Estimates, from a fitted model

# ML-estimated atomic volume Ω [Å³]; ML-estimated thermal conductivity κ [W/(cm K)]; ML-estimated Debye temperature θ_D [kelvin]
Pt13Si4Zr6, 16.02 0.0360 270
Cl2SiTa, 22.2 0.052 210
Sr3Fe10Br2O17, 14.21 0.0385 380
Cs3P, 43.2 0.00492 110
C8O49Tb6, 15.62 0.0240 250
Be3F12Mg2Rb2, 13.26 0.0227 400
C8I6F3ClO, 23.1 0.0099 130
Br2C7Cl3F2IO3, 19.67 0.0101 150
C6H11O2Cl, 8.92 0.0188 330
F2O6P2Sn, 13.48 0.0343 370
Ag8Ga4Mn2SiTe14, 29.2 0.0065 160
CaF2Mn2O4, 11.11 0.0291 490
Ba2GdWO6, 15.14 0.0237 360
B2CaGe3H13, 11.06 0.0167 310
CaMoO8P2, 12.45 0.0427 480
ZnH6C2N2O4, 9.56 0.0147 350
Mo2NiO7 [P21/c, #14], 14.55 0.0328 350
ZrNiSi [Pnma], 14.95 0.087 510
RuY2, 24.6 0.090 240
CsCdSe3I4, 38.4 0.00352 110
Au2H16N8O8Zn, 9.72 0.0127 250